Neural-network predictions for real and hypothetical materials

Calculations on R$\bar{3}$c Ga$_2$O$_3$(01$\bar{1}$2) on top of I4/mmm CsAuCl$_3$(112) with ML-r2SCAN+rVV10 with HSE06 band edges yield a VBM of Ga$_2$O$_3$ relative to CsAuCl$_3$ of -1.49 eV.
Calculations on Fm-3m BaF2(111) on P-1 CaGe2O5(10-1), fit 2 with ML-r2SCAN+rVV10 with HSE06 band edges yield a VBM of BaF$_2$ relative to CaGe$_2$O$_5$ of -2.17 eV.
Calculations on Aea2 Si2CN4(100) on P-3m1 Hf2N2S(01-11) with ML-r2SCAN+rVV10 with HSE06 band edges yield a VBM of Si$_2$CN$_4$ relative to Hf$_2$N$_2$S of -1.45 eV.
Calculations on P$\bar{4}$2$_1$m AgYTe$_2$(001) on top of I4/mmm Sr$_2$TiO$_4$(001) with ML-r2SCAN+rVV10 with HSE06 band edges yield a VBM of AgYTe$_2$ relative to Sr$_2$TiO$_4$ of 2.44 eV.
Calculations on Fm$\bar{3}$m Na$_2$Se(111) on top of F$\bar{4}$3m InAs(111)A with ML-r2SCAN+rVV10 with HSE06 band edges yield a VBM of Na$_2$Se relative to InAs of -1.74 eV.
Calculations on Cmcm Ca$_3$VN$_3$(001) on top of Cmcm MgTi$_2$O$_5$(001) with ML-r2SCAN+rVV10 with HSE06 band edges yield a VBM of Ca$_3$VN$_3$ relative to MgTi$_2$O$_5$ of 2.98 eV.
With ML-r2SCAN+rVV10 with HSE06 band edges, we obtain for Fm$\bar{3}$m Ba$_2$MgWO$_6$(110) on top of Fd$\bar{3}$m Si(100), lattice match 2 a VBM of Ba$_2$MgWO$_6$ relative to Si of -3.47 eV.
Calculations on Fm$\bar{3}$m CaO(100) on top of I$\bar{4}$2d CuGaS$_2$(101), lattice match 2 with ML-r2SCAN+rVV10 with HSE06 band edges yield a VBM of CaO relative to CuGaS$_2$ of -0.78 eV.
Calculations on Fm$\bar{3}$m KBr(100) on top of P2$_1$/c La$_2$SiO$_5$(10$\bar{1}$) with ML-r2SCAN+rVV10 with HSE06 band edges yield a VBM of KBr relative to La$_2$SiO$_5$ of 0.00 eV.
Calculations on P42/mnm MgF2(110) on Pnma ThS2(100) with ML-r2SCAN+rVV10 with HSE06 band edges yield a VBM of MgF$_2$ relative to ThS$_2$ of -4.88 eV.
Calculations on P6$_3$mc AlN(11$\bar{2}$0) on top of P6$_3$/mmc CaIn$_2$P$_2$(0001) with ML-r2SCAN+rVV10 with HSE06 band edges yield a VBM of AlN relative to CaIn$_2$P$_2$ of -2.83 eV.
With ML-r2SCAN+rVV10 with HSE06 band edges, we obtain for Pm$\bar{3}$m ScF$_3$(110) on top of F$\bar{4}$3m BN(110) a VBM of ScF$_3$ relative to BN of -4.16 eV.
With ML-r2SCAN+rVV10 with HSE06 band edges, we obtain for Fm-3m KF(100) on Pm-3m PbTiO3(100) a VBM of KF relative to PbTiO$_3$ of -3.49 eV.
With ML-r2SCAN+rVV10 with HSE06 band edges, we obtain for Pnma NdGaO$_3$(110) on top of Pm$\bar{3}$m SrTiO$_3$(110) (remark: 4f levels left out) a VBM of NdGaO$_3$ relative to SrTiO$_3$ of -0.28 eV.
Calculations on Fm-3m Ar(110) on R-3 Y6WO12(11-20) with ML-r2SCAN+rVV10 with HSE06 band edges yield a VBM of Ar relative to Y$_6$WO$_{12}$ of -5.88 eV.
Calculations on Pnma LaAsTe(001) on top of Pm$\bar{3}$m PbTiO$_3$(100) with ML-r2SCAN+rVV10 with HSE06 band edges yield a VBM of LaAsTe relative to PbTiO$_3$ of 2.63 eV.
Calculations on R-3m CaCN2(01-12) on P21/c SrNb2O6(010) with ML-r2SCAN+rVV10 with HSE06 band edges yield a VBM of CaCN$_2$ relative to SrNb$_2$O$_6$ of 1.87 eV.
With ML-r2SCAN+rVV10 with HSE06 band edges, we obtain for Pa$\bar{3}$ RuS$_2$(100) on top of I4/mmm Ba$_2$HfS$_4$(001) a VBM of RuS$_2$ relative to Ba$_2$HfS$_4$ of 0.26 eV.
Calculations on P4$_2$/mnm MgF$_2$(101) on top of I$\bar{4}$2d ZnSnAs$_2$(100) with ML-r2SCAN+rVV10 with HSE06 band edges yield a VBM of MgF$_2$ relative to ZnSnAs$_2$ of -5.93 eV.
Calculations on Imma Zn$_2$SnO$_4$(101) [spinel (111)] on top of Pm$\bar{3}$m CsPbF$_3$(100) with ML-r2SCAN+rVV10 with HSE06 band edges yield a VBM of Zn$_2$SnO$_4$ relative to CsPbF$_3$ of -1.61 eV.
Calculations on R$\bar{3}$m RbSmO$_2$(10$\bar{1}$4) on top of P$\bar{3}$m1 HfS$_2$(0001) with ML-r2SCAN+rVV10 with HSE06 band edges (remark: 4f levels left out) yield a VBM of RbSmO$_2$ relative to HfS$_2$ of 0.73 eV.
Calculations on I4/mcm KN$_3$(112) on top of F$\bar{4}$3m TiCoSb(110) with ML-r2SCAN+rVV10 with HSE06 band edges yield a VBM of KN$_3$ relative to TiCoSb of -3.05 eV.
Calculations on Fdd2 Sr$_3$As$_4$(110) on top of 4H SiC(0001)A with ML-r2SCAN+rVV10 with HSE06 band edges yield a VBM of Sr$_3$As$_4$ relative to SiC of 1.01 eV.
With ML-r2SCAN+rVV10 with HSE06 band edges, we obtain for P6$_3$mc MgTe(11$\bar{2}$0) on top of Pm$\bar{3}$m BaSnO$_3$(110) a VBM of MgTe relative to BaSnO$_3$ of 2.31 eV.
Calculations on R$\bar{3}$m GeSb$_2$Te$_4$(0001) on top of F$\bar{4}$3m ZnTe(110) with ML-r2SCAN+rVV10 with HSE06 band edges yield a VBM of GeSb$_2$Te$_4$ relative to ZnTe of 0.61 eV.
With ML-r2SCAN+rVV10 with HSE06 band edges, we obtain for Cmc2$_1$ Gd$_3$GaO$_6$(110) on top of P4$_2$/nmc HfO$_2$(100), lattice match 3 (remark: 4f levels left out) a VBM of Gd$_3$GaO$_6$ relative to HfO$_2$ of 0.28 eV.
With ML-r2SCAN+rVV10 with HSE06 band edges, we obtain for Pnnm FeSe$_2$(001) on top of I4/mmm Ba$_2$SnO$_4$(001) a VBM of FeSe$_2$ relative to Ba$_2$SnO$_4$ of 1.73 eV.
Calculations on I-42d AgGaTe2(103) on Fm-3m PbS(111) with ML-r2SCAN+rVV10 with HSE06 band edges yield a VBM of AgGaTe$_2$ relative to PbS of -0.32 eV.
With ML-r2SCAN+rVV10 with HSE06 band edges, we obtain for P$\bar{3}$m1 HfS$_2$(0001) on top of P$\bar{6}$2m CaAgAs(10$\bar{1}$0) a VBM of HfS$_2$ relative to CaAgAs of -1.80 eV.
With ML-r2SCAN+rVV10 with HSE06 band edges, we obtain for P6$_3$/mmc BN(0001) on top of I4$_1$/a BaAu$_2$O$_4$(100) a VBM of BN relative to BaAu$_2$O$_4$ of 0.35 eV.
Calculations on R-3m RbSmO2(0001) on I-4 BPO4(100) with ML-r2SCAN+rVV10 with HSE06 band edges (remark: 4f levels left out) yield a VBM of RbSmO$_2$ relative to BPO$_4$ of 6.50 eV.
Calculations on R$\bar{3}$m YOF(0001) on top of P6$_3$/mmc Al$_5$C$_3$N(0001) with ML-r2SCAN+rVV10 with HSE06 band edges yield a VBM of YOF relative to Al$_5$C$_3$N of -3.40 eV.